Throughout this document, values are a machine-learned model's estimates of what the named functional would produce, not calculations or measurements. Some random noise has been added.

[ML-estimated DFT (r2SCAN)] The work of adhesion (energy per area to part the interface into relaxed surfaces, leaving the impurity where the energy is lower) for the Nb(110)/B-type pentoxide-structured Nb2O5(111) interface with 13.9 atoms of O per square nanometre (remark: not checked against measurements) is 0.8 J/m^2.
For the complex formed by vanadium replacing Si and Cd replacing Si in zincblende GeSi (ordered alloy structure), the binding energy (positive if they attract) (between neutral defects) expected from ML-estimated hybrid DFT (HSE06) is 0.81 eV.
For the TiN(001)/ilmenite-structured MgTiO3(10-14) junction incorporating 12.5 atoms/nm² of Mg (remark: not checked against measurements), the work of separation after relaxation at the ML-estimated DFT (r2SCAN) level of theory is about 0.61 J/m^2.
For the Cd(0001)/Al-terminated aluminium diboride-structured AlB2(0001) stack with 11.0 atoms of H per square nanometre between the layers (remark: not checked against measurements), the relaxed separation work (lower of the values for leaving the impurity on the film or on the substrate) at the ML-estimated DFT (r2SCAN) level of theory is 0.4 J/m^2.
Our ML-estimated hybrid DFT (HSE06) estimate of the binding energy for neutral pair from neutral constituents (energy cost of separating the pair) for Co_{i}-Se_{Ge} in diamond-cubic germanium (Fd-3m) is 1.0 eV.
Entry for the Mnᵢ–Na(Hf) complex in hafnon (HfSiO₄): ML-estimated hybrid DFT (HSE06) complex binding energy for neutral defects (energy cost of separating the pair) = 8.1 eV.
The short answer is that the ML-estimated r2SCAN+rVV10 relaxed film-substrate work of separation for a film of Al(001) on B-terminated aluminium diboride-structured AlB2(0001) with N at 3.2 atoms per nm² at the interface (remark: this method has passed no lab check, and failed one on pairs that react) is about 2.2 J/m^2.
The ML-estimated DFT (r2SCAN) functional places the interface segregation energy for one O atom in an interstitial position located at the Si(100)/TaB2 boundary (remark: an idealized interface) at about -0.7 eV.
Note on a sodium dopant on a germanium site neighboring interstitial fluorine (Na_{Ge}–F_{i}) in zincblende Si0.5Ge0.5 (alloy with ordered site occupancy): binding energy (positive if they attract) (between neutral defects) with ML-estimated hybrid DFT (HSE06) is 2.3 eV.
For Cr on Ge's site next to interstitial Sc in zinc-blende SiGe (F-43m, an ordered alloy), the binding energy (positive if they attract) (between neutral defects) expected from ML-estimated hybrid DFT (HSE06) is 2.3 eV.
